Estimated by a model fitted to DFT

a ZrNi3 (10-10)/CaWO4 (101) stack was studied in ML-estimated r2SCAN+rVV10 (remark: this method failed a lab check: work of separation), where its work of separation equals 1.18 J m⁻².

Within ML-estimated r2SCAN+rVV10, P-62m TaN(10-11) on Pmmm KAuO2(001) (remark: this method failed a lab check: work of separation) is found to have a work of separation of 0.39 J m⁻².

a BaPd (111)/PtCoO2 (01-12) stack was studied in ML-estimated r2SCAN+rVV10, where its work of separation equals 1.71 J m⁻².

Within ML-estimated r2SCAN+rVV10, a Nb2Se (001)/YNi2 (110) stack is found to have a work of separation of 2.48 J m⁻².

a Co2Si (101)/MgF2 (110) stack was studied in ML-estimated r2SCAN+rVV10 (remark: this method failed a lab check: work of separation), where its work of separation equals 0.74 J m⁻².

Within ML-estimated r2SCAN+rVV10, an YIr2 (100)/In (110) stack is found to have a work of separation of 2.69 J m⁻².

Within ML-estimated r2SCAN+rVV10, a Cu3Ge (001)/PrMg (110) stack is found to have a work of separation of 2.27 J m⁻².

Within ML-estimated r2SCAN+rVV10, a Ba2ZnN2 (001)/AgIn5Se8 (001) stack is found to have a work of separation of 0.89 J m⁻².

Within ML-estimated r2SCAN+rVV10, the interface between Ba (110) and NbB (111) (remark: this method has passed no lab check, and failed one on pairs that react) is found to have a work of separation of 1.88 J m⁻².

Within ML-estimated r2SCAN+rVV10, a TbHg (110)/Nb3B4 (101) stack is found to have a work of separation of 3.15 J m⁻².

a Rb2S (111)/CaTe (100) stack was studied in ML-estimated r2SCAN+rVV10, where its work of separation equals 0.22 J m⁻².

Within ML-estimated r2SCAN+rVV10, a Mg3P2 (110)/SrGd2O4 (001) stack is found to have a work of separation of 1.04 J m⁻².

a CoPt (001)/RbSmO2 (10-14) stack was studied in ML-estimated r2SCAN+rVV10 (remark: this method failed a lab check: work of separation), where its work of separation equals 1.19 J m⁻².

Within ML-estimated r2SCAN+rVV10, a VH2 (111)/trigonal La2O3 (0001) stack (remark: this method failed a lab check: work of separation) is found to have a work of separation of 0.86 J m⁻².

a VTc (110)/Rb2P3 (111) stack was studied in ML-estimated r2SCAN+rVV10 (remark: this method failed a lab check: work of separation), where its work of separation equals 1.89 J m⁻².

Au(111) on Nb2C(01−11) (anti-CdI2 structure) was studied in ML-estimated r2SCAN+rVV10 (remark: this method has passed no lab check, and failed one on pairs that react), where its work of separation equals 3 J m⁻².